Properties predicted by machine learning for real and hypothetical materials:

ML-HSE06+SOC predicts that the junction between In0.5Al0.1875Ga0.3125As and InxGa1−xAs (x = 0.125), strained to InP (001) (remark: this method failed a lab check) has a VBO (In0.5Al0.1875Ga0.3125As − In0.125Ga0.875As) of -0.24 eV.
ML-HSE06+SOC gives the junction between MgS1−xSex (x = 0.125) and InxAl1−xP (x = 0.625), strained to In0.125Al0.875As (001) (remark: this method failed a lab check) a VBO (MgS0.875Se0.125 − In0.625Al0.375P) of -1.74 eV.
ML-HSE06+SOC gives the junction between Si1−xGex (x = 0.1875) and Si, strained to Si0.25Ge0.75 (001) (remark: this method failed a lab check) a VBO (Si0.8125Ge0.1875 − Si) of 0.09 eV.
ML-HSE06+SOC predicts that the junction between InAs and In0.4375Al0.1875Ga0.375As, strained to GaSb (001) (remark: this method failed a lab check) has a VBO (InAs − In0.4375Al0.1875Ga0.375As) of -0.09 eV.
ML-HSE06+SOC gives the junction between GaAs1−xPx (x = 0.125) and Ge, strained to GaAs (001) (remark: this method failed a lab check) a VBO (GaAs0.875P0.125 − Ge) of -0.61 eV.
ML-HSE06+SOC gives InAs0.0625P0.9375/InAs0.9375Sb0.0625 on In0.75Al0.25As(001) (remark: this method failed a lab check) a VBO (InAs0.0625P0.9375 − InAs0.9375Sb0.0625) of -0.49 eV.
ML-HSE06+SOC predicts that the junction between AlAs1−xPx (x = 0.8125) and InxGa1−xP (x = 0.875), strained to GaAs (001) (remark: this method failed a lab check) has a VBO (AlAs0.1875P0.8125 − In0.875Ga0.125P) of -0.46 eV.
ML-HSE06+SOC predicts that In0.75Ga0.25As/In0.5625Ga0.4375As0.8125Sb0.1875 on InAs(001) (remark: this method failed a lab check) has a VBO (In0.75Ga0.25As − In0.5625Ga0.4375As0.8125Sb0.1875) of -0.16 eV.
ML-HSE06+SOC predicts that the junction between GaAs1−xSbx (x = 0.875) and In0.125Al0.1875Ga0.6875Sb, strained to GaAs0.0625Sb0.9375 (001) (remark: this method failed a lab check) has a VBO (GaAs0.125Sb0.875 − In0.125Al0.1875Ga0.6875Sb) of -0.03 eV.
ML-HSE06+SOC gives the junction between InxAl1−xSb (x = 0.875) and InSb, strained to In0.6875Al0.3125Sb (110) (remark: this method failed a lab check) a VBO (In0.875Al0.125Sb − InSb) of -0.09 eV.
ML-HSE06+SOC gives the junction between GaAs1−xSbx (x = 0.125) and Al0.5Ga0.5As0.375Sb0.625, strained to GaP0.875Sb0.125 (001) (remark: this method failed a lab check) a VBO (GaAs0.875Sb0.125 − Al0.5Ga0.5As0.375Sb0.625) of -0.40 eV.
ML-HSE06+SOC predicts that the junction between InxGa1−xAs (x = 0.25) and GaAs1−xPx (x = 0.1875), strained to In0.625Al0.375As (001) (remark: this method failed a lab check) has a VBO (In0.25Ga0.75As − GaAs0.8125P0.1875) of -0.05 eV.
ML-HSE06+SOC gives Hg0.25Zn0.625Cd0.125S/In0.0625Ga0.9375P on Ge(110) (remark: this method failed a lab check) a VBO (Hg0.25Zn0.625Cd0.125S − In0.0625Ga0.9375P) of -0.85 eV.
ML-HSE06+SOC predicts that the junction between In0.375Al0.1875Ga0.4375As and InAs1−xPx (x = 0.375), strained to InP (001) (remark: this method failed a lab check) has a VBO (In0.375Al0.1875Ga0.4375As − InAs0.625P0.375) of 0.00 eV.
ML-HSE06+SOC predicts that In0.75Ga0.25As/InAs0.125P0.875 on InAs(001) (remark: this method failed a lab check) has a VBO (In0.75Ga0.25As − InAs0.125P0.875) of 0.27 eV.
ML-HSE06+SOC predicts that the junction between In0.125Al0.5625Ga0.3125As0.9375P0.0625 and GaAs1−xSbx (x = 0.125), strained to In0.4375Ga0.5625As (001) (remark: this method failed a lab check) has a VBO (In0.125Al0.5625Ga0.3125As0.9375P0.0625 − GaAs0.875Sb0.125) of -0.46 eV.
ML-HSE06+SOC gives the junction between Hg0.0625Cd0.0625Mg0.875S and AlxGa1−xAs (x = 0.75), strained to GaAs0.4375P0.5625 (001) (remark: this method failed a lab check) a VBO (Hg0.0625Cd0.0625Mg0.875S − Al0.75Ga0.25As) of -1.96 eV.
ML-HSE06+SOC gives the junction between In0.25Al0.1875Ga0.5625As and In0.4375Al0.5625As0.5P0.5, strained to InP (001) (remark: this method failed a lab check) a VBO (In0.25Al0.1875Ga0.5625As − In0.4375Al0.5625As0.5P0.5) of 0.40 eV.
ML-HSE06+SOC predicts that the junction between InxGa1−xP (x = 0.25) and InxAl1−xP (x = 0.5), strained to Ge (001) (remark: this method failed a lab check) has a VBO (In0.25Ga0.75P − In0.5Al0.5P) of 0.38 eV.
ML-HSE06+SOC gives the junction between InP and MgSe, strained to InP (001) (remark: this method failed a lab check) a VBO (InP − MgSe) of 1.35 eV.
ML-HSE06+SOC gives the junction between AlxIn1−xSb (x = 0.875) and GaAs1−xPx (x = 0.1875), strained to InP (001) (remark: this method failed a lab check) a VBO (Al0.875In0.125Sb − GaAs0.8125P0.1875) of 0.38 eV.
ML-HSE06+SOC gives the junction between InAs and Hg0.3125Cd0.5Mg0.1875S0.875Se0.125, strained to InP (001) (remark: this method failed a lab check) a VBO (InAs − Hg0.3125Cd0.5Mg0.1875S0.875Se0.125) of 1.23 eV.
ML-HSE06+SOC gives In0.375Ga0.625As0.4375Sb0.5625/Zn0.625Cd0.375Se on GaSb(001) (remark: this method failed a lab check) a VBO (In0.375Ga0.625As0.4375Sb0.5625 − Zn0.625Cd0.375Se) of 1.06 eV.
ML-HSE06+SOC predicts that the junction between InAs1−xPx (x = 0.5625) and In0.625Al0.1875Ga0.1875As, strained to InP (110) (remark: this method failed a lab check) has a VBO (InAs0.4375P0.5625 − In0.625Al0.1875Ga0.1875As) of -0.08 eV.
ML-HSE06+SOC gives In0.3125Ga0.6875As0.75P0.25/Al0.375Ga0.625As0.5P0.5 on GaAs(001) (remark: this method failed a lab check) a VBO (In0.3125Ga0.6875As0.75P0.25 − Al0.375Ga0.625As0.5P0.5) of 0.36 eV.
ML-HSE06+SOC gives the junction between InxGa1−xP (x = 0.625) and AlAs1−xPx (x = 0.75), strained to In0.1875Ga0.8125P (001) (remark: this method failed a lab check) a VBO (In0.625Ga0.375P − AlAs0.25P0.75) of 0.59 eV.
ML-HSE06+SOC gives Zn0.3125Cd0.6875Se/Si on InP(001) (remark: this method failed a lab check) a VBO (Zn0.3125Cd0.6875Se − Si) of -0.79 eV.
ML-HSE06+SOC predicts that the junction between GaAs1−xSbx (x = 0.1875) and AlAs1−xPx (x = 0.375), strained to GaAs (001) (remark: this method failed a lab check) has a VBO (GaAs0.8125Sb0.1875 − AlAs0.625P0.375) of 1.02 eV.
ML-HSE06+SOC predicts that the junction between In0.4375Ga0.5625As0.5625P0.4375 and AlAs1−xPx (x = 0.4375), strained to InP (001) (remark: this method failed a lab check) has a VBO (In0.4375Ga0.5625As0.5625P0.4375 − AlAs0.5625P0.4375) of 0.39 eV.
ML-HSE06+SOC gives In0.1875Al0.75Ga0.0625N/In0.3125Al0.625Ga0.0625N on GaN(0001) (remark: this method failed a lab check) a VBO (In0.1875Al0.75Ga0.0625N − In0.3125Al0.625Ga0.0625N) of -0.31 eV.
ML-HSE06+SOC predicts that the junction between In0.4375Al0.125Ga0.4375P and ZnxMg1−xSe (x = 0.75), strained to AlAs0.5625P0.4375 (001) (remark: this method failed a lab check) has a VBO (In0.4375Al0.125Ga0.4375P − Zn0.75Mg0.25Se) of 0.52 eV.
ML-HSE06+SOC gives the junction between MgS0.25Se0.625Te0.125 and AlAs, strained to InAs (001) (remark: this method failed a lab check) a VBO (MgS0.25Se0.625Te0.125 − AlAs) of -1.22 eV.